Estimates, from a fitted model

Columns: ML-estimated band gap [eV]; ML-estimated rigidity modulus [GPa]
LaKSiSe4 2.94, 13.1
Ge0.3Sn0.7Se (Pnma) 0.95, 18.2
Mn0.68Zn0.32GeN2 2.61, 77
GaSb0.9Bi0.1 0.44, 31.6
As2BaMg2 1.55, 35.9
Y2MgO4 5.87, 71
Sr0.25Eu0.75O 1.23, 56
Tb0.9Ho0.1FeO3 2.04, 84